Surrogate-model predictions

Compound & Method & Remark & Work of separation [J m-2] \\
\hline
Pm-3m VTc(110) on P63/m Nb3Te4(10-10) & ML-predicted r²SCAN+rVV10 & - & 2.16 \\
fluorite-type PtIn₂(110) grown on orthorhombic Ag₃PS₄(010) & ML-predicted r²SCAN+rVV10 & this method failed a lab check: work of separation & 0.85 \\
Fd-3m LaRu2(100) on I-42m NiSi3P4(100) & ML-predicted r²SCAN+rVV10 & this method failed a lab check: work of separation & 3.44 \\
tetragonal LaOCl(001) grown on orthorhombic SrHfO₃(010) & ML-predicted r²SCAN+rVV10 & - & 0.69 \\
Pm-3m TmIn3(111) on P63/mmc Er(0001) & ML-predicted r²SCAN+rVV10 & - & 2.45 \\
trigonal Ti₆O(0001) grown on tetragonal TiAl(001) & ML-predicted r²SCAN+rVV10 & - & 4.42 \\
I-4 Cu2ZnSnS4(001) on Pna21 CdP2(100) & ML-predicted r²SCAN+rVV10 & - & 0.79 \\
γ′-Cu₃Al(001) grown on hexagonal GaN(112̄0) & ML-predicted r²SCAN+rVV10 & this method failed a lab check: work of separation & 1.7 \\
cubic Ta₃Al₂C(110) grown on cuprite Cu₂O(110) & ML-predicted r²SCAN+rVV10 & this method failed a lab check: work of separation & 3.16 \\
Pm-3m Sc3InN(100) on P21/m TiS3(10-1) & ML-predicted r²SCAN+rVV10 & this method failed a lab check: work of separation & 3.13 \\
bcc Nb(100) grown on tetragonal Cr₅B₃(001) & ML-predicted r²SCAN+rVV10 & - & 4.96 \\
hexagonal Tc(101̄0) grown on rhombohedral RbHoSe₂(101̄4) & ML-predicted r²SCAN+rVV10 & this method failed a lab check: work of separation & 1.48 \\
rock-salt NdTe(100) grown on B2 TiTc(110) & ML-predicted r²SCAN+rVV10 & - & 2.41 \\
γ-AgI(110) grown on cubic GaP(110) & ML-predicted r²SCAN+rVV10 & - & 0.63 \\
F-43m SiGe(110) on P63/mmc TlInS2(0001) & ML-predicted r²SCAN+rVV10 & - & 0.69 \\
orthorhombic SrBi₂Ta₂O₉(100) grown on cubic AlAs(100) & ML-predicted r²SCAN+rVV10 & - & 2.89 \\
orthorhombic Pt₃Ge₂(100) grown on monoclinic BiO₂(111) & ML-predicted r²SCAN+rVV10 & this method failed a lab check: work of separation & 2.38 \\
P6/mmm BaAg5(0001) on P42/nmc HfO2(100) & ML-predicted r²SCAN+rVV10 & this method failed a lab check: work of separation & 1.3 \\
CuPd(110) on a LaOCl(001) substrate & ML-predicted r²SCAN+rVV10 & this method failed a lab check: a work of adhesion's change between two substrates & 0.65 \\
fluorite-type NiSi₂(111) grown on cubic K₂O(111) & ML-predicted r²SCAN+rVV10 & this method failed a lab check: work of separation & 0.59 \\
hexagonal Cd(0001) grown on cubic BP(110) & ML-predicted r²SCAN+rVV10 & this method failed a lab check: work of separation & 1 \\
tetragonal CuGaS₂(110) grown on orthorhombic Ca₃AsN(100) & ML-predicted r²SCAN+rVV10 & - & 1.21 \\
cubic NbC(100) grown on hexagonal Nb₂AlC(0001) & ML-predicted r²SCAN+rVV10 & - & 4.21 \\
P6/mmm ThNi2(10-10) on Cmc21 MoP2(021) & ML-predicted r²SCAN+rVV10 & - & 3.96 \\
P21/c MoO2(10-1) on R-3m CaCN2(01-12) & ML-predicted r²SCAN+rVV10 & this method failed a lab check: work of separation & 0.84 \\
bcc Nb(110) grown on monoclinic HgCdO₂(100) & ML-predicted r²SCAN+rVV10 & this method failed a lab check: work of separation & 3.66 \\
R-3 CaPtF6(01-12) on I-42d AgGaTe2(101) & ML-predicted r²SCAN+rVV10 & - & 0.4 \\
cubic BaNbO₃(110) grown on rock-salt LiI(110) & ML-predicted r²SCAN+rVV10 & this method failed a lab check: work of separation & 1.32 \\
Li(110) on a ScB₂(101̄1) substrate & ML-predicted r²SCAN+rVV10 & this method has passed no lab check, and failed one on pairs that react & 1.89 \\
orthorhombic LaScO₃(001) grown on cubic K₂SiF₆(110) & ML-predicted r²SCAN+rVV10 & - & 0.59 \\
hexagonal Co(0001) grown on cubic SrCl₂(111) & ML-predicted r²SCAN+rVV10 & this method failed a lab check: work of separation & 0.59 \\
tetragonal CuAu(101) grown on tetragonal Ti₃Ge(110) & ML-predicted r²SCAN+rVV10 & - & 2.9 \\